{"compound": "hexagonal Zr6IrGe2", "space_group": "No. 189", "method": "ML-r²SCAN", "mass density [g/cm³]": 8.09}